Source of all values: a machine-learned model estimating the named method's output, not calculations or measurements. Some random noise has been added.

For the (Mn_i–W_Ga) defect complex in GaN, the ML-hybrid DFT (HSE06) pairing energy (> 0 is attractive) for neutral defects is 1.1 eV.
When the Os(0001)/MoN(10-10) junction incorporating titanium at 0.75 monolayer coverage (remark: not checked against measurements) is treated with ML-DFT (r2SCAN), the relaxed adhesion energy (work per area to split the interface, minimized over which surface keeps the impurity) is 4.33 J/m^2.
When Sb(0001) on Hf-ended HfB2(0001) with an amount of carbon equivalent to 0.86 ML where the two meet (remark: not checked against measurements) is treated with ML-DFT (r2SCAN), the interfacial work of separation is about 1.59 J/m^2.
Our ML-hybrid DFT (HSE06) estimate of the total association energy (energy released when the vacancy and all dopants come together, all species neutral) for a vacant site bordered by two Zn and two Sb in substitutional positions in diamond cubic Si (Fd-3m) is about 7.0 eV.
If you need the dopant segregation energy (positive if the dopant prefers the semiconductor interior to every interface site) for titanium at an interstitial site in the interfacial region of Pt2Ge (Fe2P type)/Si(100) (remark: an idealized interface), ML-DFT (r2SCAN) gives about -2.3 eV.
Method: ML-hybrid DFT (HSE06); property: binding energy Eb (neutral defects, energy released on pairing); structure: a substitutional Au dopant adjacent to an Ag interstitial defect in diamond cubic silicon (#227); value: 1.25 eV.
